compound & case & theory & remark & result \\
\hline
monolayer MoSSe (S side down) on RuAl(110) & - & ML-r2SCAN+rVV10 with HSE06 band edges & this method failed a lab check & electron barrier 0.67 eV \\
fcc gold & Sc as a dilute alloying solute & ML-r²SCAN & - & heat of solution from its element -2.52 eV \\